Predictions of a model fitted to DFT (not first-principles results)

## non-crystalline TaSi (atomic ratio Ta:Si = 30:70, density 2.501 g/cm³)
ML-r2SCAN+rVV10 results
remark: a learned potential made the glass
Young's modulus: 162 GPa

## amorphous Ti90Al10 oxide
ML-r2SCAN+rVV10 results
remark: a learned potential made the glass
formation energy: -3.3 eV/atom

## InZn₅Te₆ [R3m]
ML-DFT-r2SCAN results
phonon-limited resistivity at 300 K: 73 μΩ cm

## non-crystalline Ge–Se–S (55 at.% Ge, 11 at.% Se and 34 at.% S)
ML-r2SCAN+D3 results
remark: a learned potential made the glass
formation energy: -0.1 eV/atom